## K3ZrFe2Br11 (I4/mcm)
ML-r²SCAN+U+rVV10 and HSE06 results
electronic contribution to the dielectric constant: 3.40

## BaMn(CO3)2 (R-3)
ML-HSE06, on the structure from r²SCAN+U results
electronic contribution to the dielectric constant: 2.81

## MgTi2O5 (Cmcm, orthorhombic)
ML-HSE06 results
electronic contribution to the dielectric constant: 4.19

## PrAcAl2O6 (R32, rhombohedral)
ML-PBEsol results
electronic contribution to the dielectric constant: 4.67

## Ag2CuRhCl6 (P1)
ML-r2SCAN results
ion-clamped dielectric constant (r²SCAN): 5.41

## MnCr2Ge2S8 (P-1, triclinic)
ML-r²SCAN and r²SCAN+rVV10 results
electronic contribution to the dielectric constant: 8.7

## Na2HgZnBr4 (I-42m, tetragonal)
ML-r2SCAN results
electronic contribution to the dielectric constant: 3.23

## SrF2 (Fm-3m, cubic)
ML-HSE06 results
electronic contribution to the dielectric constant: 2.11

## CsAlS2 (R-3m, rhombohedral)
ML-HSE06 results
electronic contribution to the dielectric constant: 4.27

## CsSc(SO4)2 (P-3, trigonal)
ML-HSE06 results
electronic contribution to the dielectric constant: 2.43

## RbMg(YF4)3 (R-3, rhombohedral)
ML-r2SCAN results
ion-clamped dielectric constant (r²SCAN): 2.23

## Hg(CN)2 (I-42d, tetragonal)
ML-HSE06 results
electronic contribution to the dielectric constant: 2.70

## Ti2ZnGa2Pd2O12 (P-1, triclinic)
ML-HSE06 results
electronic contribution to the dielectric constant: 5.77

## RaZrO3 (Pm-3m, cubic)
ML-HSEsol results
electronic contribution to the dielectric constant: 4.34

## AgInTe2O8 (P2/c, monoclinic)
ML-r2SCAN results
ion-clamped dielectric constant (r²SCAN): 4.62

## YMgInTe3 (Cmcm, orthorhombic)
ML-r²SCAN and r²SCAN+rVV10 results
electronic contribution to the dielectric constant: 8.7

## MgAl2SiAs4 (Pmc21)
ML-r2SCAN results
ion-clamped dielectric constant (r²SCAN): 8.5

## C4H8MnBr2O6 (P-1, triclinic)
ML-r²SCAN+U+rVV10 and HSE06 results
electronic contribution to the dielectric constant: 2.66

## C4H7LiO2 (P21/c, monoclinic)
ML-r²SCAN and r²SCAN+rVV10 results
electronic contribution to the dielectric constant: 2.30

## weberite-type Na2Te2O7
ML-r2SCAN results
ion-clamped dielectric constant (r²SCAN): 3.52

## KAgZrF6 (P312)
ML-HSE06 results
electronic contribution to the dielectric constant: 1.99

## La3YbSc4Br12 (C2/m, monoclinic)
ML-r2SCAN results
ion-clamped dielectric constant (r²SCAN): 7.16

## PtC8O4F12 (P21/c, monoclinic)
ML-r2SCAN results
ion-clamped dielectric constant (r²SCAN): 2.32

## LaGaF6 (R-3m, rhombohedral)
ML-r2SCAN results
ion-clamped dielectric constant (r²SCAN): 2.53